Estimated by a model fitted to DFT

1. ThSiO4 (110) grown on Sr2Si (100): surrogate r2SCAN+rVV10 work of separation 0.9 J/m²
2. Pd7Se4 (100) grown on Ta3N5 (110): surrogate r2SCAN+rVV10 (remark: this method failed a lab check: work of separation) work of separation 1.5 J/m²
3. NdHg (100) grown on YNiSb (110): surrogate r2SCAN+rVV10 (remark: this method failed a lab check: work of separation) work of separation 2.2 J/m²
4. Fe (110) deposited on PtCoO2 (01−12) (delafossite structure): surrogate r2SCAN+rVV10 (remark: this method has passed no lab check, and failed one on pairs that react) work of separation 3.4 J/m²
5. HfRu (100) grown on triclinic HfZrO4 (110) [baddeleyite (110)]: surrogate r2SCAN+rVV10 (remark: this method failed a lab check: work of separation) work of separation 2.3 J/m²
6. Pb (111) deposited on Mo5Si3 (101) (W5Si3 structure): surrogate r2SCAN+rVV10 (remark: this method has passed no lab check, and failed one on pairs that react) work of separation 1.9 J/m²
7. Pm-3m MgAu(110) on P213 CoSi(110): surrogate r2SCAN+rVV10 work of separation 2.4 J/m²
8. Pm-3m LuPd(110) on R-3c AlF3(01-12): surrogate r2SCAN+rVV10 (remark: this method failed a lab check: work of separation) work of separation 0.9 J/m²
9. NaCl (100) grown on orthorhombic BaTiO3 (010): surrogate r2SCAN+rVV10 work of separation 0.5 J/m²
10. Ce (001) deposited on TiO2 (001) (brookite structure): surrogate r2SCAN+rVV10 (remark: this method failed a lab check: a work of adhesion's change between two substrates) work of separation 2.4 J/m²
11. hexagonal NbN (10-11) grown on Ir (111): surrogate r2SCAN+rVV10 work of separation 4.8 J/m²
12. Pnma NiSi(011) on I41md TaP(001): surrogate r2SCAN+rVV10 work of separation 4.4 J/m²